Machine-learning estimates, not calculations

Task: estimate the ML-predicted r²SCAN+rVV10 result for hexagonal Ta5N6(10-10) grown on cubic SrO(100) (remark: this method failed a lab check: work of separation).
Answer: work of separation 2.9 J m⁻²

Q: What does ML-predicted r²SCAN+rVV10 give for Tl(0001) on Al-ended Ti2AlC(0001) (211 MAX structure) (remark: this method has passed no lab check, and failed one on pairs that react)?
A: The work of separation is 1.1 J m⁻².